Machine-learning estimates, not calculations

LiZnP(110) with a Ru(10-10) overlayer was studied in estimated r2SCAN+rVV10 (remark: this method failed a lab check: work of separation), where its separation work equals 2.73 J m-2. Pd3Sn(111) with a NbB2(0001) overlayer was studied in estimated r2SCAN+rVV10, where its separation work equals 4.17 J m-2. Fd-3m ZrW2(110) on P63mc ZnO(11-20) was studied in estimated r2SCAN+rVV10 (remark: this method failed a lab check: work of separation), where its separation work equals 3.16 J m-2. Within estimated r2SCAN+rVV10, KPrS2(10-14) with a CuAl(001) overlayer (remark: this method failed a lab check: work of separation) is found to have a separation work of 1.05 J m-2.